At the ML-RPBE level, the (112) surface of PrNi2N2 in P4/nmm shows an E$_{ad}$ of H using RPBE of -0.67 eV.
At the ML-HSE06 with spin–orbit coupling level, Al0.875Ga0.125As0.625P0.375/In0.25Al0.6875Ga0.0625P on GaAs(110) (remark: this method failed a lab check) shows a valence band offset ΔE$_{v}$ (positive if lower in the second layer) of 0.20 eV.
According to ML-DFT (r2SCAN), Mn$_{3}$RhPd$_{2}$ in C2/m, #12 has an intraband plasma frequency of 2.94 eV.
According to ML-r2SCAN+rVV10, C10H12N6O2 in P21/c has a predicted bandgap energy of 3.09 eV.
At the ML-DFT (r2SCAN) level, C18H19BrO2 in P21 shows a direction-averaged coefficient of linear thermal expansion (CLTE) at room temperature of 23.5 ppm/°C.
At the ML-r2SCAN+rVV10 level, CO$_{2}$ClHgN$_{5}$ in P2$_{1}$/c, #14 shows a hole effective mass of 4.8 m_0.
According to ML-r2SCAN with HSE06 band edges, antisite lanthanum on the germanium sublattice in La$_{3}$CuGeS$_{7}$ in P6$_{3}$, #173 (under the most favorable growth conditions for the defect) (remark: further charges may be stable) has a formation energy for E$_{F}$ in the middle of the band gap of 2.07 eV.
According to ML-DFT (r2SCAN), EuNiAs$_{2}$ in Cmcm, #63 has an intraband plasma frequency of 3.29 eV.
At the ML-RPBE level, the SrAuGa$_{2}$Ge(103) surface in I4mm, #107 shows an E$_{ad}$ of H using RPBE of -0.02 eV.
According to ML-DFT (r2SCAN), Sc$_{2}$IrO$_{6}$ in P321, #150 has a predicted bandgap energy of 0.69 eV.
At the ML-r2SCAN+rVV10 level, K$_{2}$Ca$_{3}$Cl$_{8}$ in C2/m, #12 shows a hole effective mass of 8.4 m_0.
At the ML-DFT (r2SCAN) level, AgGaSn$_{2}$ in P4/mmm, #123 shows an intraband plasma frequency of 8.94 eV.